# ML estimates for real and hypothetical materials

Within ML-r2SCAN with HSE06 band edges, the Au3Zn/H-terminated diamond(111) interface (remark: this method failed a lab check) is found to have an electron barrier of 4.84 eV. the MnPt3/SiGe(110) interface was studied in ML-r2SCAN with HSE06 band edges (remark: this method failed a lab check), where its electron barrier equals 0.80 eV. Within ML-r2SCAN with HSE06 band edges, the Ni2Si/3C-SiC(001) interface (remark: this method failed a lab check) is found to have an electron barrier of 0.59 eV. Within ML-r2SCAN with HSE06 band edges, Ta2B on 3C-SiC(110) (remark: this method failed a lab check) is found to have an electron barrier of 0.46 eV. Within ML-r2SCAN with HSE06 band edges, HfW2 on GaN(000-1) (remark: this method failed a lab check) is found to have an electron barrier of 0.52 eV. the TiPdGe/β-Ga2O3(010) interface was studied in ML-r2SCAN with HSE06 band edges (remark: this method failed a lab check), where its electron barrier equals 0.23 eV. the TiRu/β-Ga2O3(001) interface was studied in ML-r2SCAN with HSE06 band edges (remark: this method failed a lab check), where its electron barrier equals -0.06 eV. Within ML-r2SCAN with HSE06 band edges, ScB2 on CdS(000-1) (remark: this method failed a lab check) is found to have an electron barrier of 0.20 eV.